Estimates for ideal, clean interfaces

- K(110)/TiO2-terminated SrTiO3(001) interface: surrogate r2SCAN+rVV10 (remark: this method failed a lab check: a work of adhesion's change between two substrates) ideal work of separation 1.15 J/m^2
- Pd(111)/BaO-terminated BaTiO3(001) interface: surrogate r2SCAN+rVV10 (remark: this method failed a lab check: a work of adhesion's change between two substrates) ideal work of separation 0.89 J/m^2
- R-3m Y2C(10-14)/P63/mmc Ti(10-11): surrogate r2SCAN+rVV10 ideal work of separation 2.43 J/m^2
- P6222 TaGe2(10-11)/P-3m1 Ta2C(10-10): surrogate r2SCAN+rVV10 ideal work of separation 4.51 J/m^2
- Hf(0001)/MgSiN2(100) interface: surrogate r2SCAN+rVV10 (remark: this method failed its lab check) ideal work of separation 2.73 J/m^2
- I4/mmm VNi3(001) on P63/mmc TaS2(0001): surrogate r2SCAN+rVV10 ideal work of separation 2.41 J/m^2
- P6/mmm ThIr5(11-21)/P-31c Ti3O(0001): surrogate r2SCAN+rVV10 ideal work of separation 5.7 J/m^2
- Cmcm CaTi2O4(001)/P63/mmc Nb2AlC(0001): surrogate r2SCAN+rVV10 ideal work of separation 2.63 J/m^2
- P4/mmm NbIr(110) on P63/mmc VP(10-10): surrogate r2SCAN+rVV10 ideal work of separation 4.25 J/m^2
- Ce(111) on CoSi(001) (FeSi structure): surrogate r2SCAN+rVV10 (remark: this method has passed no lab check, and failed one on pairs that react) ideal work of separation 3.35 J/m^2
- P4/mmm NbRu(110)/R-3m MgB9N(10-11): surrogate r2SCAN+rVV10 (remark: this method failed a lab check: work of separation) ideal work of separation 4.54 J/m^2
- F-43m LiAlSi(100) on Pnnm RuP2(101): surrogate r2SCAN+rVV10 ideal work of separation 2.63 J/m^2
- I4/mcm Nb5Si3(110)/I41/amd Sn(110): surrogate r2SCAN+rVV10 ideal work of separation 2.97 J/m^2
- Au(111)/WC-terminated W2C(110) interface: surrogate r2SCAN+rVV10 (remark: this method has passed no lab check, and failed one on pairs that react) ideal work of separation 2.79 J/m^2
- I4/mcm Pt3Ge(101)/Pm-3m ScRh3(100): surrogate r2SCAN+rVV10 ideal work of separation 3.97 J/m^2
- Pmmn Cu3Sn(001)/Pnma PdGe(101): surrogate r2SCAN+rVV10 ideal work of separation 1.88 J/m^2